| Formula | Space group | Case | Functional | Remark | Result |
|---|---|---|---|---|---|
| Ag2 Na2 S4 Ti1 | I-42m | - | ML-DFT-HSE06 | - | predicted band gap 2.57 eV |
| CaSnO3/SrZrxSn1−xO3 (x = 0.75) interface on SrTiO3(001) | - | - | an ML model of a dielectric-dependent hybrid with spin–orbit coupling | this method failed a lab check | electron barrier from the first layer into the second 1.55 eV |
| F24 Na4 Nb2 Tl3 | P-1 | - | ML-r²SCAN+rVV10 and HSE06 | - | static dielectric constant 7.9 |
| Cd1 Mg1 Se2 | Pna21 | - | ML-DFT-HSE06 | - | electronic permittivity 4.95 |
| Pr2In3Ga5As5P5 | C2/c | - | ML-r²SCAN+rVV10 | 4f levels left out | predicted band gap 0.46 eV |
| Ag4 Ge2 La1 Sc1 (10-11) surface | R-3m | - | ML-DFT-r2SCAN | - | work function 3.40 eV |
| Ca3BiP | Pmmn | - | ML-LAK | - | predicted band gap 1.23 eV |
| amorphous Hf–Sc–La–O (20.8 at.% Hf, 9 at.% Sc, 6.1 at.% La and 64.2 at.% O) | - | - | ML-r²SCAN+rVV10 | a learned potential made the glass | density 7.65 g/cm³ |
| Cu | Fm-3m | dilute As solute | ML-DFT-r2SCAN | - | heat of solution from its element 0.36 eV |
| Si1−xGex (x = 0.96875)/ZnSe1−xTex (x = 0.1875) interface on InP(001) | - | - | ML-HSE06 with spin–orbit coupling | this method failed a lab check | electron barrier from the first layer into the second 0.42 eV |
| PtSi(011) on hexagonal MoS2(0001) | - | - | ML-r²SCAN+rVV10 | this method failed a lab check | work of separation 0.51 J/m² |
| Ni4 Te2 Ti5 | P-62m | - | ML-DFT-r2SCAN | - | plasma frequency 2.09 eV |
| O9 Ra3 Se2 | P63/mmc | - | ML-DFT-r2SCAN | - | mean electron effective mass 0.53 electron masses |
| Li4FeN2 | P-1 | N on Fe's site | ML-DFT-HSE06 | further charges may be stable | transition level above valence band (+1/0) 0.65 eV |
| Ca4Ge3O10 | Pbca | (100) surface, from the bulk band edges | ML-DFT-HSE06 | - | ionization potential 7.46 eV |
| Na2 O7 Te2 | Cmce | - | ML-DFT-r2SCAN | - | electronic permittivity 3.48 |
| P2 Pt3 S8 | P-3m1 | native sulfur interstitial (S_i) | ML-DFT-HSE06 | further charges may be stable | transition level above valence band (+1/0) 0.47 eV |
| Ag2 Bi1 Ga1 Se2 Te2 | P1 | - | ML-DFT-r2SCAN | - | hole mass 0.69 m_e |
| In0.5625Ga0.4375As0.125Sb0.875/Hg0.625Cd0.375S0.25Se0.75 interface on GaSb(001) | - | - | ML-HSE06 with spin–orbit coupling | this method failed a lab check | hole barrier from the first layer into the second 1.01 eV |
| S3 Ta1 Tl1 | Pnma | substitutional tungsten impurity at the tantalum site (W_Ta) | ML-DD-RSH-CAM | further charges may be stable | transition level above valence band (+1/0) 0.66 eV |
| ReMo2Se4S2 | P3m1 | - | ML-r²SCAN and r²SCAN+rVV10 | - | electronic permittivity 12.1 |
| amorphous Ti–Si–Al–O (16.3 at.% Ti, 10.7 at.% Si, 7.6 at.% Al and 65.4 at.% O) | - | - | an ML model of a learned potential | - | density 3.16 g/cm³ |
| Ge1 Lu1 Se1 (11-1) surface | P1 | - | ML-r²SCAN+rVV10 | - | ionization potential 4.71 eV |
| interface between ErAs and Ga2AsP(001) | - | - | ML-DFT-r2SCAN | - | interface energy 0.89 J/m² |
| As3 Ba3 Sc1 | P21/c | - | ML-r²SCAN+rVV10 | - | formation energy -1.42 eV per atom |
| As1 Nb4 Pd1 | P4/mcc | - | ML-DFT-r2SCAN | without LO-TO splitting | highest zone-center phonon frequency 289 cm⁻¹ |
| Sr4Mg3ZnTe4O4 | P-1 | - | ML-DFT-r2SCAN | - | shear modulus 27.4 GPa |
| Cs4 H15 Li2 Mn3 | P-1 | - | ML-DFT-r2SCAN | - | predicted band gap 0.92 eV |
| Fm-3m NaH(100) on P-4m2 AlInAs2(100) [zincblende (110)] | - | - | ML-r²SCAN+rVV10 with HSE06 band edges | - | valence offset (film less substrate) -2.08 eV |
| O4 Sb1 Y1 | Pbcn | - | ML-DFT-r2SCAN | - | mean lattice thermal conductivity with one isotope of each element at 300 K by the Boltzmann equation in r2SCAN 6.8 W/(m K) |
| Er2 Ga1 Hg3 | P3m1 | - | ML-r²SCAN+rVV10 | - | shear modulus 34.6 GPa |
| Cu1 La2 S5 Y1 | Pnma | - | ML-DFT-r2SCAN | - | hole mass 1.44 m_e |